formula & space group & system & method & remark & result \\
\hline
Cs$_{4}$TiSe$_{4}$ & P2$_{1}$/c & - & ML-HSE06 hybrid DFT & - & estimated direct band gap 3.1 eV \\
SrBiAl2O6 & R3 & - & ML-r²SCAN shifted to the HSE06 gap & - & 589 nm absorption coefficient due to k-conserving transitions 0 per μm \\
Y$_{2}$Pt$_{4}$Ga$_{3}$Mg & P-4m2 & - & ML-r2SCAN meta-GGA & - & lightness (L*) 78 \\
RbLi2YCl6 & P-3 & - & ML-r²SCAN+rVV10 shifted to the HSE06 gap & - & static refractive index n(0) 1.6 \\
Nb$_{3}$CSb & Cmcm & - & ML-r2SCAN meta-GGA & - & figure of merit ρ$_{0λ}$ 17 ×10⁻¹⁶ Ω m² \\
Sr$_{8}$Ca$_{2}$Al$_{3}$Ir$_{2}$ & P-3m1 & - & ML-r2SCAN meta-GGA & - & Ranganathan–Ostoja-Starzewski anisotropy index 1.0 \\
La$_{4}$Al$_{6}$VCoPt$_{7}$ & Pm-3m & - & ML-r2SCAN meta-GGA & - & bandwidth of the spin-wave dispersion 52 meV \\
BaB$_{2}$O$_{4}$ & I422 & - & ML-r2SCAN meta-GGA & - & tensile modulus 69 GPa \\
BaCaHgTe$_{3}$ & Cmcm & - & ML-r²SCAN+rVV10 shifted to the HSE06 gap & - & 589 nm absorption coefficient due to k-conserving transitions 3 per μm \\
Sr2RaP4 & Fdd2 & - & ML-r²SCAN+rVV10 shifted to the HSE06 gap & - & 589 nm absorption coefficient due to k-conserving transitions 14 per μm \\
MgPd$_{2}$In$_{4}$ & P4/mmm & - & ML-r2SCAN meta-GGA & - & Debye temperature (Θ$_{D}$) 233 K \\
CsNaTh$_{5}$Sb$_{6}$ & R3m & - & ML-r²SCAN+rVV10 & - & stiffness matrix element C$_{44}$ 15 GPa \\
CaNbScIr$_{2}$ & I-4m2 & - & ML-r2SCAN meta-GGA & - & magnetic ordering temperature in the mean-field approximation 30 K \\
Sr$_{5}$GeSi$_{2}$ & I4/mcm & - & ML-r2SCAN meta-GGA & - & Ranganathan–Ostoja-Starzewski anisotropy index 0.27 \\
La$_{2}$Al$_{3}$In$_{3}$ & Pmmm & - & ML-r2SCAN meta-GGA & - & visible light transmission (VLT) through a 10 nm film 18 % \\
HfBi$_{2}$W$_{3}$S$_{6}$O$_{9}$ & C2/m & - & ML-r²SCAN+U & - & vibrational Helmholtz energy A$_{vib}$ at 1000 K -274 meV/atom \\
Pd2Sb2Se5 & R-3m & - & ML-r²SCAN+rVV10 & - & cohesive energy per atom 3.4 eV per atom \\
MnSnSe$_{3}$ & Pnma & - & ML-r²SCAN+rVV10 & - & vibrational Helmholtz energy A$_{vib}$ at 50 K 24 meV/atom \\
Ni$_{5}$V$_{2}$O$_{8}$S$_{2}$ & P2$_{1}$/c & temperature: 300 K & ML-r2SCAN meta-GGA & - & polycrystalline lattice thermal conductivity (100 nm grain size) 4.0 W/m·K \\
Na$_{3}$SrMnCoGe$_{2}$As$_{2}$ & Cm & - & ML-r²SCAN+rVV10 & - & minimum principal-axis bare plasma energy ħω_p,min 0.5 eV \\
K2SeBr4 & P4/mmm & - & ML-r²SCAN+rVV10 & - & average phonon wavenumber 101 cm-1 \\
Mg$_{3}$CoNi$_{2}$GeO$_{8}$ & Pnma & - & ML-r²SCAN+U & - & slope of E$_{g}$ versus pressure 16 meV/GPa \\
Hf(PO$_{4}$)F & Pnma & - & ML-HSE06 hybrid DFT & - & α$_{e}$ 8 Å³ per formula unit \\
Ca2Eu3Si7 & P-62m & - & ML-r2SCAN meta-GGA & probably metallic, and in good metals electrons carry most of the heat & glass limit of κ$_{lat}$ 0.76 W/m·K \\